Machine-learning estimates, not calculations

Compound & Functional & Remark & Ideal work of separation [J m⁻²] \\
\hline
Pm-3m YPd3(110) on P42/mnm SnO2(100) & ML-estimated r2SCAN+rVV10 & this method failed a lab check: work of separation & 2.45 \\
Pm-3m PrCd(111) on P6222 NbSi2(0001) & ML-estimated r2SCAN+rVV10 & - & 2.5 \\
Ru (0001)/Li$_{2}$SiO$_{3}$ (100) (lithium metasilicate type) interface & ML-estimated r2SCAN+rVV10 & this method failed a lab check: a work of adhesion's change between two substrates & 0.71 \\
Pb(001) on N-ended Ta2N(−12−11) (ε-Fe2N structure) & ML-estimated r2SCAN+rVV10 & this method has passed no lab check, and failed one on pairs that react & 1.49 \\
tetragonal TiAl (110) grown on tetragonal Pb$_{2}$ZrTiO$_{6}$ (100) [perovskite (110)] & ML-estimated r2SCAN+rVV10 & this method failed a lab check: work of separation & 2.5 \\
cubic SrN$_{2}$O$_{6}$ (110) grown on orthorhombic Sc$_{2}$Se$_{3}$ (001) & ML-estimated r2SCAN+rVV10 & - & 0.62 \\
rhombohedral Sb (01$\bar{1}$5) grown on tetragonal NbPd$_{3}$ (101) & ML-estimated r2SCAN+rVV10 & - & 2.9 \\
fcc Ni (111) grown on cubic LaPb$_{3}$ (110) & ML-estimated r2SCAN+rVV10 & - & 2.37 \\
monoclinic ScNbO$_{4}$ (110) grown on cubic Ar (100) & ML-estimated r2SCAN+rVV10 & - & 0.16 \\
TiSi$_{2}$ (001) (Cmcm) grown on trigonal CaZn$_{2}$P$_{2}$ (0001) & ML-estimated r2SCAN+rVV10 & this method failed a lab check: work of separation & 1.32 \\
β-ThCl$_{4}$ (101) grown on cation-ordered rock-salt Li$_{3}$NbO$_{4}$ (110) & ML-estimated r2SCAN+rVV10 & - & 0.85 \\
CsCl-type NdCd (111) grown on cubic PbTe (111) & ML-estimated r2SCAN+rVV10 & this method failed a lab check: work of separation & 1.71 \\
P6222 TaGe2(0001) on R-3m Bi4Te3(10-14) & ML-estimated r2SCAN+rVV10 & this method failed a lab check: work of separation & 1.24 \\
Ccce AuSn4(010) on Pm-3m LaSn3(110) & ML-estimated r2SCAN+rVV10 & - & 1.11 \\
rhombohedral Ni$_{3}$Se$_{2}$ (10$\bar{1}$1) grown on tetragonal MoO$_{2}$ (100) & ML-estimated r2SCAN+rVV10 & - & 0.46 \\
P4mm BaTiO3(100) on F-43m TiNiSn(110) & ML-estimated r2SCAN+rVV10 & - & 1.93 \\
tetragonal TlInSe$_{2}$ (100) grown on cubic GaAs (111)A & ML-estimated r2SCAN+rVV10 & - & 0.47 \\
B2 PrMg (100) grown on monoclinic Bi$_{2}$In$_{4}$S$_{9}$ (100) & ML-estimated r2SCAN+rVV10 & this method failed a lab check: work of separation & 2.42 \\
B20 PdGa (110) grown on monoclinic MgWO$_{4}$ (010) & ML-estimated r2SCAN+rVV10 & this method failed a lab check: work of separation & 0.61 \\
Cd(0001) on BaSO4(100) (baryte structure) & ML-estimated r2SCAN+rVV10 & this method failed a lab check: a work of adhesion's change between two substrates & 0.36 \\
cubic RuSi (110) grown on perovskite GdGaO$_{3}$ (100) & ML-estimated r2SCAN+rVV10 & - & 1.54 \\
hexagonal NiSb (10$\bar{1}$0) grown on hexagonal Hf$_{5}$Si$_{3}$ (0001) & ML-estimated r2SCAN+rVV10 & - & 2.77 \\
hexagonal LaZn$_{5}$ (0001) grown on trigonal HfS$_{2}$ (0001) & ML-estimated r2SCAN+rVV10 & this method failed a lab check: work of separation & 0.83 \\
Mo (110)/KMgF$_{3}$ (110) (cubic perovskite type) interface & ML-estimated r2SCAN+rVV10 & this method failed a lab check: a work of adhesion's change between two substrates & 0.73 \\